According to ML-r2SCAN+rVV10 with HSE06 band edges, the scheelite-structured CaMoO₄ (112)/Ba (110) interface has an n-type Schottky barrier height of 0.31 eV.

According to ML-r2SCAN+rVV10 with HSE06 band edges, the rock salt-structured KCl (001)/Ta (110) interface has an n-type Schottky barrier height of 1.86 eV.

According to ML-r2SCAN+rVV10 with HSE06 band edges, the rutile-structured MgF₂ (110)/Au (111) interface has an n-type Schottky barrier height of 3.52 eV.

According to ML-r2SCAN+rVV10 with HSE06 band edges, Al3Sc(111) on SrO(110) (rock salt structure) has an n-type Schottky barrier height of 0.86 eV.